CsLu₂CuTeSe₃ (space group Pm)
functional: ML-r²SCAN+rVV10
density of states effective mass of holes: 0.85 m_e

CaCdP₂O₇ (space group C2)
functional: ML-r2SCAN
density of states effective mass of holes: 4.1 m_e

K₃Br₂I (space group P3̄m1)
functional: ML-r²SCAN+rVV10
density of states effective mass of holes: 5.0 m_e

Mg₂MnMoO₆ (space group P1)
functional: ML-r²SCAN+U
density of states effective mass of holes: 3.58 m_e